A fitted model's guesses for materials that may not exist (not calculations).

## Cs3NaCu2Te2S (Cmcm), Cs on Te's site
ML-r2SCAN with HSE06 band edges results
remark: further charges may be stable
(0/−1) CTL above the VBM: 2.05 eV

## Ca5VP4 (R-3m), Ca interstitial (Ca_{i})
ML-hybrid DFT (HSE06) results
remark: further charges may be stable
(0/−1) CTL above the VBM: 1.45 eV

## SrLaInO4 (Pca21), substitutional N impurity at the O site (NO)
ML-r2SCAN with HSE06 band edges results
remark: further charges may be stable
(0/−1) CTL above the VBM: 1.78 eV

## AgGaTeSe (Cc), substitutional As impurity at the Se site (AsSe)
ML-r2SCAN+rVV10 with HSE06 band edges results
remark: further charges may be stable
(0/−1) CTL above the VBM: 0.38 eV